Estimates, from a fitted model

compound | ML-estimated Debye temperature Θ_D [K]
Pd0.89Ta0.11 = 294
RbTaPO6 [Pbca] = 368
K0.95Ni1.86In0.1Se1.9 = 201
Ti2FeCo = 434
CaBe2Sb2 = 320
SmCo3N4 = 440
La0.78Gd0.22 = 147
LaMg3Ru4C12 = 455
ZnNiCu = 358
Ti2MgC0.17N0.83 = 575
Tb0.8Ce0.2Cu2.2Si2 [I4/mmm] = 409
LaSi0.6Pt1.4 = 217
KLiGe2O5 = 400
Pd0.7Mo0.3Si2 = 455
LuAl2Sr5 = 175
Si0.26Mo0.74B2 = 773